Properties predicted by machine learning for real and hypothetical materials:

With an ML model of a learned potential, we obtain for a-(SiO2)0.481(SrO)0.31(Y2O3)0.07(TiO2)0.139 a density of 3.58 g/cm³.

With an ML model of a learned potential, we obtain for amorphous As33Si10Se30Te27 a density of 4.41 g/cm³.

With an ML model of a learned potential, we obtain for a-Ge12As11Se30S47 (at.%) a density of 3.07 g/cm³.

With an ML model of a learned potential, we obtain for a-(TiO2)0.69(SiO2)0.31 a density of 3.46 g/cm³.

With an ML model of a learned potential, we obtain for a-Ge12Sb42Se46 (at.%) a density of 5.24 g/cm³.

With an ML model of a learned potential, we obtain for amorphous Si54Al46 oxynitride with 39% N a density of 2.81 g/cm³.

Calculations on amorphous Y58Sb42 oxynitride with 19% N with an ML model of a learned potential yield a density of 5.11 g/cm³.

With an ML model of a learned potential, we obtain for a-Ga5As30Te18Se47 (at.%) a density of 4.63 g/cm³.

With an ML model of a learned potential, we obtain for a-(Al2O3)0.575(SiO2)0.378(TiO2)0.047 a density of 2.74 g/cm³.

Calculations on a-Y0.96La0.04O0.913N0.391 with an ML model of a learned potential yield a density of 4.85 g/cm³.

Calculations on amorphous Al44La41Si15 oxide with an ML model of a learned potential yield a density of 4.44 g/cm³.

Calculations on amorphous Y44Al35As21 oxide with an ML model of a learned potential yield a density of 4.25 g/cm³.

With an ML model of a learned potential, we obtain for amorphous Ge27Si7Se66 a density of 3.78 g/cm³.

Calculations on amorphous Si48Y41La11 oxynitride with 39% N with an ML model of a learned potential yield a density of 4.39 g/cm³.

Calculations on a-(SiO2)0.864(Y2O3)0.108(Sc2O3)0.028 with an ML model of a learned potential yield a density of 2.79 g/cm³.

With an ML model of a learned potential, we obtain for a-Si23Sb31Te24Se22 (at.%) a density of 4.61 g/cm³.

Calculations on amorphous Si43In40Y17 oxynitride with 20% N with an ML model of a learned potential yield a density of 4.17 g/cm³.

Calculations on glassy Al17.5Si13.8Ti6O56.4N6.3 with an ML model of a learned potential yield a density of 2.80 g/cm³.

With an ML model of a learned potential, we obtain for a-(SiO2)0.876(Y2O3)0.062(La2O3)0.062 a density of 2.97 g/cm³.

Calculations on a-(SiO2)0.8(TiO2)0.2 with an ML model of a learned potential yield a density of 2.36 g/cm³.

With an ML model of a learned potential, we obtain for amorphous Se62Al38 oxynitride with 28% N a density of 3.68 g/cm³.

With an ML model of a learned potential, we obtain for a-Si7Te10Se15S68 (at.%) a density of 2.72 g/cm³.

With an ML model of a learned potential, we obtain for a-Sc32Ge28S40 (at.%) a density of 3.73 g/cm³.

Calculations on amorphous Sb28S9Si4Se59 with an ML model of a learned potential yield a density of 4.68 g/cm³.